P-4m2 InGaAs2(112) [zincblende (110)] on P-3m1 SrZn2P2(0001) / ML-r2SCAN+rVV10 (remark: this method failed a lab check) / work of interfacial separation: 0.76 J/m2
ScNiSb(100) [F-43m]/SrMg2Sb2(0001) [P-3m1] interface / ML-r2SCAN+rVV10 (remark: this method failed a lab check) / work of interfacial separation: 1.61 J/m2
Fm-3m Al(110) on I-42d AgAlTe2(110) / ML-r2SCAN+rVV10 (remark: this method failed a lab check) / work of interfacial separation: 0.80 J/m2
Lu2SiO5(10-1) [C2/c]/InGaP2(100) [P-4m2] [zincblende (110)] interface / ML-r2SCAN+rVV10 (remark: this method failed a lab check) / work of interfacial separation: 0.82 J/m2
GeTe(111) [Fm-3m]/TbMg(110) [Pm-3m] interface / ML-r2SCAN+rVV10 (remark: this method failed a lab check) / work of interfacial separation: 2.08 J/m2
Pnma Ru4Si3(001) on I-42d SiO2(110) / ML-r2SCAN+rVV10 (remark: this method failed a lab check) / work of interfacial separation: 1.78 J/m2
GdSb(100) [Fm-3m]/CuAlTe2(110) [I-42d] interface / ML-r2SCAN+rVV10 (remark: this method failed a lab check) / work of interfacial separation: 0.57 J/m2
C2/m CuAl(001) on Pnma Sb2Se3(101) / ML-r2SCAN+rVV10 (remark: this method failed a lab check) / work of interfacial separation: 1.26 J/m2
TbZn(111) [Pm-3m]/InS(100) [Pnnm] interface / ML-r2SCAN+rVV10 (remark: this method failed a lab check) / work of interfacial separation: 2.56 J/m2
K2O(111) [Fm-3m]/InSb(110) [F-43m] interface / ML-r2SCAN+rVV10 (remark: this method failed a lab check) / work of interfacial separation: 0.31 J/m2
IrO2(110) [P4_2/mnm]/Gd2BiO2(101) [I4/mmm] interface, lattice match 4 / ML-r2SCAN+rVV10 (remark: this method failed a lab check) / work of interfacial separation: 2.51 J/m2
SiO2(101) [P4_12_12]/Ge2Sb2Te5(0001) [P-3m1] interface / ML-r2SCAN+rVV10 (remark: this method failed a lab check) / work of interfacial separation: 0.75 J/m2
P63/mcm Sc5Ge3(10-10) on P-4m2 AlInP2(100) [zincblende (110)] / ML-r2SCAN+rVV10 (remark: this method failed a lab check) / work of interfacial separation: 2.28 J/m2
YSi6(110) [Pm-3m]/K2S3(100) [Cmc2_1] interface / ML-r2SCAN+rVV10 (remark: this method failed a lab check) / work of interfacial separation: 1.08 J/m2
TaSi2(10-10) [P6_422]/HgCdTe2(001) [P-4m2] [zincblende (100)] interface / ML-r2SCAN+rVV10 (remark: this method failed a lab check) / work of interfacial separation: 1.39 J/m2
SnO(001) [P4/nmm]/Rh2O3(100) [Pbcn] interface / ML-r2SCAN+rVV10 (remark: this method failed a lab check) / work of interfacial separation: 1.83 J/m2
MgB2(10-11) [P6/mmm]/NiSb2(010) [Pnnm] interface / ML-r2SCAN+rVV10 (remark: this method failed a lab check) / work of interfacial separation: 1.51 J/m2
RuO2(110) [P4_2/mnm]/ScAuSn(100) [F-43m] interface / ML-r2SCAN+rVV10 (remark: this method failed a lab check) / work of interfacial separation: 2.46 J/m2
TaN(100) [Fm-3m]/TeO2(101) [P4_12_12] interface / ML-r2SCAN+rVV10 (remark: this method failed a lab check) / work of interfacial separation: 2.18 J/m2
MgAl2O4(100) [Fd-3m]/CuGaO2(01-12) [R-3m] interface / ML-r2SCAN+rVV10 (remark: this method failed a lab check) / work of interfacial separation: 1.64 J/m2
TlBiS2(0001) [R-3m]/InP(110) [F-43m] interface / ML-r2SCAN+rVV10 (remark: this method failed a lab check) / work of interfacial separation: 0.34 J/m2
P21/m ZrS3(001) on I-42d CuAlSe2(110) / ML-r2SCAN+rVV10 (remark: this method failed a lab check) / work of interfacial separation: 0.25 J/m2
Cu2HgSiSe4(110) [Pmn2_1]/CoGe2(201) [Cmce] interface / ML-r2SCAN+rVV10 (remark: this method failed a lab check) / work of interfacial separation: 0.88 J/m2
Co(10-11) [P6_3/mmc]/CaGa4O7(100) [C2/c] interface / ML-r2SCAN+rVV10 (remark: this method failed a lab check) / work of interfacial separation: 2.15 J/m2